Estimated by a model fitted to DFT

SiC, interstitial Cu atoms with charge 0, 4H by estimated HSE06 → migration barrier 1.25 eV
α-Al2O3, Re_Al-N_i pair by ML-predicted HSE06 → Fermi-level-dependent binding energy at mid-gap 1.74 eV
w-AlN, As on N's site next to Sn on Al's site by surrogate HSE06 (remark: shallow levels aren't counted) → location of ε(+2/+1) above the valence band edge 0.59 eV
tungstenite (WS2) (P63/mmc), Ti on W's site next to Zn on W's site by estimated HSE06 → energy gain upon Ti_W(-1) + Zn_W(0) → Ti_W–Zn_W(-1) 0.54 eV
2H-WSe2 (P63/mmc), nearest-neighbour configuration of Nb on the W sublattice and one Ti atom in place of a host W atom by ML-predicted HSE06 → defect-pair binding energy for Nb_W(-1) + Ti_W(-2) → Nb_W–Ti_W(-3) -1.05 eV
Y3Al5O12 (Ia-3d), Pd on interstitial sites in charge state +3, garnet by ML-r2SCAN → migration enthalpy 1.09 eV
C (Fd-3m), Y replacing a C atom next to an extra, interstitial H atom by surrogate HSE06 (remark: shallow levels aren't counted) → energy of the -1/-2 transition above the valence band top 5.17 eV
monoclinic HfO2 (P21/c), one F atom in place of a host O atom immediately neighbouring Be on the Hf sublattice by surrogate HSE06 → stabilization energy of the pair in Be_Hf(0) + F_O(+1) → Be_Hf–F_O(+1) 0.64 eV
wurtzite GaN, Al on Ga's site next to interstitial Mn by ML-HSE06 → reaction energy gain for Al_Ga(0) + Mn_i(+2) → Al_Ga–Mn_i(+2) 0.05 eV
Si2N2O (Cmc21), nearest-neighbour configuration of the S_O substitutional defect and Y on the Si sublattice by ML-estimated HSE06 (remark: shallow levels aren't counted) → transition level above valence band (0/-1) 2.34 eV
cubic BAs, interstitial F beside Si at a B site by ML-predicted HSE06 → neutral binding energy 2.54 eV
diamond cubic elemental silicon (Fd3̄m, #227), substitutional Se dopant neighboring interstitial vanadium by estimated HSE (remark: shallow levels aren't counted) → (2+/+) double donor level above the valence band 0.12 eV